# A fitted model's guesses

formula, symmetry, case, theory, remark, result
As2S3, P-1, Y on S's site, ML-r²SCAN+rVV10 with HSE06 band edges, further charges may be stable, (+1/0) level relative to the valence band maximum 1.22 eV
NaTlO2, R-3m, -, "ML-r²SCAN, quasi-harmonic to first order", -, mean linear thermal expansion coefficient at 300 K from r2SCAN 18.6 ppm/K
La₂Mg₁₂In₉Co₆Ge₃Au₂, "P4mm, No. 99", -, ML-r²SCAN, -, intraband plasma frequency 2.76 eV
NiAl(110) coating on NiSi₂(110), -, -, ML-r²SCAN+rVV10, this method failed a lab check, work of separation 2.73 J/m^2
Mg₃HfO₅(010) slab, "P2₁/c, No. 14", from the bulk band edges, ML-r²SCAN, -, ionization potential 5.96 eV
Cu₂CdGeTe₄(001) [I4̄2m]/MgO(100) [Fm3̄m] heterojunction, -, -, ML-r²SCAN+rVV10 with HSE06 band edges, -, valence band offset of Cu₂CdGeTe₄ with respect to MgO 2.24 eV
"Al-Te-Se-P glass (29 at.% Te, 19 at.% Se and 12 at.% P, balance Al)", -, -, ML-r²SCAN+rVV10, a learned potential made the glass, modulus of elasticity in tension 37.5 GPa
CaZnCd₄GeS₈, "P1, No. 1", temperature: 300, ML-r²SCAN, -, "isotropic average of the lattice thermal conductivity tensor at 300 K without isotopic disorder (phonon Boltzmann equation, r2SCAN meta-GGA) 1.89 W/mK"
Ca₃ZnO₄, "P4/mmm, No. 123", Znᵢ center, ML-HSE, further charges may be stable, (+1/0) level relative to the valence band maximum 3.55 eV
InP(100) [F4̄3m] with a NiMnSb(100) [F4̄3m] overlayer, -, -, ML-r²SCAN+rVV10 with HSE06 band edges, this method failed a lab check, Schottky barrier to the conduction band 0.51 eV
ScZn₂BiI₂O₄, "Cc, No. 9", -, ML-r²SCAN+U, -, mean linear CTE at 300 K 8.9 ppm/K
Sn, "Im3̄m, No. 229", aluminum dissolved at low concentration, ML-r²SCAN, -, enthalpy of dissolution of the solute from its elemental form 0.36 eV
Y₃Bi₂As, "P3̄m1, No. 164", -, ML-r²SCAN+rVV10, -, ΔH_f -1.34 eV per atom
In(101) coating on WB(112), -, -, ML-r²SCAN+rVV10, this method failed a lab check, work of separation 1.87 J/m^2
MgGa₂Se₄, "C2/m, No. 12", -, ML-r²SCAN+rVV10, -, shear elastic modulus 20.0 GPa
silicon tungsten germanium oxide glass (Si₀.₄₇W₀.₂₈Ge₀.₂₅O₂.₂₈), -, -, ML-r²SCAN, a learned potential made the glass, static dielectric constant 5.58